Rough figures, taken from calculations and perturbed at random

Crystal	Symmetry	Case	Theory	Remark	Result
monoclinic ZrO2	P2_1/c	chlorine incorporated on the oxygen sublattice complexed with germanium incorporated on the zirconium sublattice	approximate hybrid DFT (HSE06)	Cl_O–Ge_Zr(+5) may not be converged; the host may rearrange around Cl_O–Ge_Zr(+5); the host may rearrange around Cl_O(+3)	pair binding energy (Fermi level at the host's own trapped hole's level, energy released on pairing) 0.83 eV
alpha-Al2O3	-	hafnium incorporated on the aluminum sublattice complexed with zinc incorporated on the aluminum sublattice	approximate hybrid DFT (HSE06)	Hf_Al–Zn_Al(-2) is lower with its parts further apart	pair binding energy (Hf_Al^-1 + Zn_Al^-1 -> (Hf_Al-Zn_Al)^-2, energy released on pairing) -0.1 eV